Learned estimates of DFT results for possibly hypothetical materials (not simulated directly)

As2Ir15P3Sc10 (P-3m1, trigonal) by ML-DFT (r2SCAN) -> plasma energy ħω_p 2.8 eV
La4S2SeSn (P2/m, monoclinic) by ML-r2SCAN+rVV10 -> plasma energy ħω_p 3.1 eV
ordered Mn2In0.5Al2.5 (P4/nmm, tetragonal) by ML-DFT (r2SCAN) -> plasma energy ħω_p 3.7 eV
Ni4Pt5Ag (P4/mmm) by ML-DFT (r2SCAN) -> plasma energy ħω_p 6.3 eV
Bi4C6N2Ti3Y11 (C2/m, monoclinic) by ML-r2SCAN, from the Fermi surface -> average unscreened plasma frequency 1.9 eV
CaGe2V2 (I4/mmm) by ML-DFT (r2SCAN) -> plasma energy ħω_p 2.2 eV
BaPdY2 (Pnma, orthorhombic) by ML-DFT (r2SCAN) -> plasma energy ħω_p 1.5 eV
Ga3MgZn3 (R-3, rhombohedral) by ML-DFT (r2SCAN) -> plasma energy ħω_p 7.0 eV